{"compound": "Zn20.5La15.4Ti6.8O57.3 glass", "method": "ML-r2SCAN+rVV10", "remark": "a learned potential made the glass", "mass density (ρ) [g/cm³]": 5.7}
{"compound": "amorphous Ge16Ga77As7", "method": "ML-r2SCAN+rVV10", "remark": "a learned potential made the glass", "mass density (ρ) [g/cm³]": 5.6}
{"compound": "glassy nickel-cobalt-boron (76 at.% Ni, 7 at.% Co and 17 at.% B)", "method": "ML-DFT (r2SCAN)", "remark": "a learned potential made the glass", "mass density (ρ) [g/cm³]": 8.5}
{"compound": "amorphous Hf54Co34Bi12 oxide", "method": "ML-r2SCAN+rVV10", "remark": "a learned potential made the glass", "mass density (ρ) [g/cm³]": 8.5}
{"compound": "Ti30.2La3.7O66 glass", "method": "ML-r2SCAN+rVV10", "remark": "a learned potential made the glass", "mass density (ρ) [g/cm³]": 4.3}
{"compound": "arsenic-tellurium-selenium glass (13 at.% As, 22 at.% Te and 65 at.% Se)", "method": "ML-r2SCAN+rVV10", "remark": "a learned potential made the glass", "mass density (ρ) [g/cm³]": 4.7}
{"compound": "amorphous As68B32 oxynitride with 29% N", "method": "ML-r2SCAN+rVV10", "remark": "a learned potential made the glass", "mass density (ρ) [g/cm³]": 3.8}
{"compound": "La18.4Si8.5W7.1O66 glass", "method": "ML-r2SCAN+rVV10", "remark": "a learned potential made the glass", "mass density (ρ) [g/cm³]": 5.7}
{"compound": "germanium-antimony-sulfur glass (22 at.% Ge, 37 at.% Sb and 41 at.% S)", "method": "ML-r2SCAN+rVV10", "remark": "a learned potential made the glass", "mass density (ρ) [g/cm³]": 4.5}
{"compound": "amorphous Hf72Nb15Ge13 oxide", "method": "ML-r2SCAN+rVV10", "remark": "a learned potential made the glass", "mass density (ρ) [g/cm³]": 8.0}
{"compound": "glassy cobalt-iron-niobium-tantalum (68 at.% Co, 18 at.% Fe, 10 at.% Nb and 4 at.% Ta)", "method": "ML-DFT (r2SCAN)", "remark": "a learned potential made the glass", "mass density (ρ) [g/cm³]": 9.2}
{"compound": "Te13.3Ge12Si8O66.7 glass", "method": "ML-r2SCAN+rVV10", "remark": "a learned potential made the glass", "mass density (ρ) [g/cm³]": 4.3}
{"compound": "amorphous S6Sb9Al72Se13", "method": "ML-r2SCAN+rVV10", "remark": "a learned potential made the glass", "mass density (ρ) [g/cm³]": 3.5}
{"compound": "glassy copper-aluminum-phosphorus (51 at.% Cu, 27 at.% Al and 22 at.% P)", "method": "ML-DFT (r2SCAN)", "remark": "a learned potential made the glass", "mass density (ρ) [g/cm³]": 5.4}
{"compound": "Ti28Si5.3O66.7 glass", "method": "ML-r2SCAN+rVV10", "remark": "a learned potential made the glass", "mass density (ρ) [g/cm³]": 3.6}
{"compound": "glassy iron-cobalt-boron (40 at.% Fe, 37 at.% Co and 23 at.% B)", "method": "ML-DFT (r2SCAN)", "remark": "a learned potential made the glass", "mass density (ρ) [g/cm³]": 7.8}
{"compound": "amorphous Ge53Al11Sb11S25", "method": "ML-r2SCAN+rVV10", "remark": "a learned potential made the glass", "mass density (ρ) [g/cm³]": 4.4}
{"compound": "Sn15.1Zn14.4W6.5O64 glass", "method": "ML-r2SCAN+rVV10", "remark": "a learned potential made the glass", "mass density (ρ) [g/cm³]": 6.4}
{"compound": "Al15.1Ti14.7Hf6.1O64.2 glass", "method": "ML-r2SCAN+rVV10", "remark": "a learned potential made the glass", "mass density (ρ) [g/cm³]": 4.8}
{"compound": "amorphous Al8Se64Te28", "method": "ML-r2SCAN+rVV10", "remark": "a learned potential made the glass", "mass density (ρ) [g/cm³]": 4.7}
{"compound": "amorphous Hf87Si7La6 oxide", "method": "ML-r2SCAN+rVV10", "remark": "a learned potential made the glass", "mass density (ρ) [g/cm³]": 8.8}
{"compound": "Ta20.1Al5.8Nb2.7Si1.8O69.5 glass", "method": "ML-r2SCAN+rVV10", "remark": "a learned potential made the glass", "mass density (ρ) [g/cm³]": 6.3}
{"compound": "amorphous Sn40Al32Zn28 oxide", "method": "ML-r2SCAN+rVV10", "remark": "a learned potential made the glass", "mass density (ρ) [g/cm³]": 5.4}
{"compound": "glassy iron-nickel-boron (74 at.% Fe, 9 at.% Ni and 17 at.% B)", "method": "ML-DFT (r2SCAN)", "remark": "a learned potential made the glass", "mass density (ρ) [g/cm³]": 7.5}
{"compound": "amorphous La53Zr47 oxide", "method": "ML-r2SCAN+rVV10", "remark": "a learned potential made the glass", "mass density (ρ) [g/cm³]": 5.9}
{"compound": "Si23.2Ba10.1B4.1O62.6 glass", "method": "ML-r2SCAN+rVV10", "remark": "a learned potential made the glass", "mass density (ρ) [g/cm³]": 3.4}
{"compound": "amorphous Ta73N27", "method": "ML-DFT (r2SCAN)", "remark": "a learned potential made the glass", "mass density (ρ) [g/cm³]": 15.1}
{"compound": "Zr25.2Sr13Sc3.8O35.3N22.6 glass", "method": "ML-r2SCAN+rVV10", "remark": "a learned potential made the glass", "mass density (ρ) [g/cm³]": 4.9}
{"compound": "amorphous Te76Ag24 oxynitride with 79% N", "method": "ML-r2SCAN+rVV10", "remark": "a learned potential made the glass", "mass density (ρ) [g/cm³]": 5.4}
{"compound": "Al27.6Y8.7Ca7.4O45N11.3 glass", "method": "ML-r2SCAN+rVV10", "remark": "a learned potential made the glass", "mass density (ρ) [g/cm³]": 3.5}
{"compound": "yttrium-antimony-selenium glass (6 at.% Y, 15 at.% Sb and 79 at.% Se)", "method": "ML-r2SCAN+rVV10", "remark": "a learned potential made the glass", "mass density (ρ) [g/cm³]": 4.7}
{"compound": "amorphous Cu40Si30Y30 oxide", "method": "ML-r2SCAN+rVV10", "remark": "a learned potential made the glass", "mass density (ρ) [g/cm³]": 4.4}